Estimated by a model fitted to DFT

surrogate r²SCAN+rVV10 predicts that P4/nmm HfSiS(001)/Fm-3m Cu(111) has an ideal work of separation (W_sep) of 1.18 J/m^2.
surrogate r²SCAN+rVV10 predicts that C2/m TiO(201) on P6/mmm LaCu2(10-11) has an ideal work of separation (W_sep) of 2.04 J/m^2.
surrogate r²SCAN+rVV10 gives Pm-3m NiAl(110)/P63/mmc Zr2InN(0001) an ideal work of separation (W_sep) of 4.09 J/m^2.
surrogate r²SCAN+rVV10 predicts that I4/mmm NbPd3(001) on Fm-3m Rh(100) has an ideal work of separation (W_sep) of 6.49 J/m^2.
surrogate r²SCAN+rVV10 gives P-6m2 MoC(10-10)/P63/mmc BaAgP(10-10) (remark: this method failed a lab check: work of separation) an ideal work of separation (W_sep) of 1.24 J/m^2.
surrogate r²SCAN+rVV10 predicts that R-3m NaHoS2(10-14) on F-43m ZnSe(110) has an ideal work of separation (W_sep) of 0.54 J/m^2.
surrogate r²SCAN+rVV10 predicts that P63/mmc NiSb(10-11)/P63mc ZnO(0001)A (remark: this method failed a lab check: work of separation) has an ideal work of separation (W_sep) of 1.56 J/m^2.
surrogate r²SCAN+rVV10 predicts that Pm-3m Ba3SnO(100)/Pnma ZrGe(010) has an ideal work of separation (W_sep) of 1.51 J/m^2.
surrogate r²SCAN+rVV10 gives P-1 HfZrO4(001) [baddeleyite (001)]/P-31m CaSb2O6(10-12) an ideal work of separation (W_sep) of 1.6 J/m^2.
surrogate r²SCAN+rVV10 predicts that R-3m Sr3P2O8(0001)/P-3m1 CaMg2N2(0001) has an ideal work of separation (W_sep) of 0.58 J/m^2.
surrogate r²SCAN+rVV10 predicts that Pnma SrTa2O6(001)/Ama2 Sr2GeSe4(100) has an ideal work of separation (W_sep) of 0.79 J/m^2.
surrogate r²SCAN+rVV10 predicts that Fd-3m LaRh2(111)/Pmn21 Te2SO7(110) (remark: this method failed a lab check: work of separation) has an ideal work of separation (W_sep) of 1.9 J/m^2.
surrogate r²SCAN+rVV10 predicts that Fm-3m Ag(100) on Pnnm InS(100) (remark: this method failed a lab check: work of separation) has an ideal work of separation (W_sep) of 0.74 J/m^2.
surrogate r²SCAN+rVV10 gives P-3m1 HfS2(0001)/Fm-3m CdF2(111) an ideal work of separation (W_sep) of 0.36 J/m^2.
surrogate r²SCAN+rVV10 predicts that P63mc MoN(11-20)/C2/m Sr2Ru3O10(100) has an ideal work of separation (W_sep) of 2.68 J/m^2.
surrogate r²SCAN+rVV10 gives Al3Sc(111)/rutile-type GeO2(110) (remark: this method failed a lab check: a work of adhesion's change between two substrates) a separation work of 1.8 J/m^2.
surrogate r²SCAN+rVV10 predicts that Fm-3m NbN(100)/P4/nmm Ba2OTe(001) (remark: this method failed a lab check: work of separation) has an ideal work of separation (W_sep) of 0.67 J/m^2.
surrogate r²SCAN+rVV10 gives P63/mmc PtSb(10-10)/P4/mmm NbRu(110) an ideal work of separation (W_sep) of 3.01 J/m^2.
surrogate r²SCAN+rVV10 gives C2/m SrBi2O4(100)/F-43m BP(100) an ideal work of separation (W_sep) of 0.86 J/m^2.
surrogate r²SCAN+rVV10 gives P6/mmm LaGa2(10-12)/P-4m2 AlInAs2(100) [zincblende (110)] (remark: this method failed a lab check: work of separation) an ideal work of separation (W_sep) of 1.59 J/m^2.
surrogate r²SCAN+rVV10 gives P4/mmm MnGa(001) on Fm-3m MgO(100) (remark: this method failed a lab check: work of separation) an ideal work of separation (W_sep) of 0.89 J/m^2.
surrogate r²SCAN+rVV10 gives Pm-3m RuAl(100)/I41/amd LuVO4(110) (remark: this method failed a lab check: work of separation) an ideal work of separation (W_sep) of 1.7 J/m^2.
surrogate r²SCAN+rVV10 gives P42/mnm TaO2(100)/P4/mbm Mo3B2(110) an ideal work of separation (W_sep) of 2.84 J/m^2.
surrogate r²SCAN+rVV10 predicts that I4/mcm Cr5B3(101) on Im-3m Li(110) has an ideal work of separation (W_sep) of 2.75 J/m^2.
surrogate r²SCAN+rVV10 predicts that Pm-3m KZnF3(110) on I-42d ZnSnP2(110) has an ideal work of separation (W_sep) of 0.82 J/m^2.
surrogate r²SCAN+rVV10 predicts that I-42d AgAlTe2(110)/Pnma PbCl2(100) has an ideal work of separation (W_sep) of 0.51 J/m^2.
surrogate r²SCAN+rVV10 gives RuAl(110) on ZnAl2O4(001) (spinel structure) (remark: this method failed a lab check: a work of adhesion's change between two substrates) a separation work of 1.16 J/m^2.
surrogate r²SCAN+rVV10 predicts that Fd-3m ZrMo2(100) on Pm-3m PdCu3(100) has an ideal work of separation (W_sep) of 3.96 J/m^2.
surrogate r²SCAN+rVV10 predicts that I4/mcm CuAl2(101)/P63/mcm Hf5Si3(10-11) has an ideal work of separation (W_sep) of 3.62 J/m^2.
surrogate r²SCAN+rVV10 predicts that V(110)/W5Si3(101) (remark: this method has passed no lab check, and failed one on pairs that react) has a separation work of 5.06 J/m^2.
surrogate r²SCAN+rVV10 predicts that P4/mmm CoPt(100)/Fm-3m Ag(100) has an ideal work of separation (W_sep) of 2.82 J/m^2.
surrogate r²SCAN+rVV10 predicts that Fm-3m La(111) on Pm-3m PaIr3(111) has an ideal work of separation (W_sep) of 3.41 J/m^2.